Estimates, from a fitted model

Columns: ML-estimated c-axis lattice constant [Å]; ML-estimated characteristic Debye temperature [K]; ML-estimated total thermal conductivity [W/(m K)]
Nb0.77Ta0.23S2 [R3m]: 19.51, 290, 8.6
Sr2Eu2Cu2Mo2O11 [P4/mmm]: 9.34, 370, 2.49
K3Zn2O2F7 [P63/mmc]: 12.99, 300, 1.88
Ag2MgSnSe4 [I-42m]: 12.51, 180, 0.71
LaCo0.33Ni0.67O3 [R-3c]: 14.85, 400, 3.68
TmLiGe [P-62m]: 4.490, 340, 2.84
NaBSe2 [R-3m]: 11.27, 180, 2.21
Ti0.9W0.1Cu [P4/nmm]: 11.67, 370, 25.6
Sr0.18Ba2.82SbN [P63/mmc]: 9.66, 170, 0.95
PrNbCo11 [I4/mmm]: 6.35, 360, 15.1
CsRh2Si2 [I4/mmm]: 12.79, 230, 17.6
CaNiTi2O6 [P42/nmc]: 9.94, 620, 2.75
LiCr(SO4)2 [P-3]: 11.10, 460, 3.58
EuGd2IO4 [P4/mmm]: 11.18, 260, 2.74
Ni(SbS3)2 [P-31m]: 7.22, 250, 2.76
Cu0.515Na0.0248Ag0.4712Lu1.023Te1.966 [I-42d]: 9.00, 170, 0.94
Li2LaO4 [I4/mmm]: 10.81, 450, 2.42
NaNiCrF6 [P42/mnm]: 7.98, 420, 2.92
Ba3InBr3F6 [P63/m]: 7.16, 220, 0.97
Mn5V2Pb3Se16 [P-3m1]: 9.74, 180, 0.86
NaCa2Nb3O10 [P4/mmm]: 16.75, 490, 1.78
K2ZnBr1.23F2.77 [P4/mmm]: 12.58, 280, 1.42
Cr2LiBiO8 [I-4]: 10.52, 340, 1.68
Ce4Ge3S6O6 [R-3]: 10.64, 320, 2.02
LiCoP2Se6 [P-31c]: 17.43, 190, 2.22
BrO4TmYb2 [P4/mmm]: 11.27, 310, 3.29
LiSb0.62Ta0.38O3 [R3c]: 15.26, 530, 4.66
Ni3Si0.22P0.78 [I-4]: 4.497, 390, 10.8
Ni2Co2La2O [P63/mmc]: 13.57, 240, 2.48
GaMnNd3S7 [P63]: 5.89, 280, 1.16
Sr5Sb2.6P0.4 [P63/mcm]: 10.53, 210, 0.91
Mn4SeF6 [P63mc]: 6.21, 340, 2.25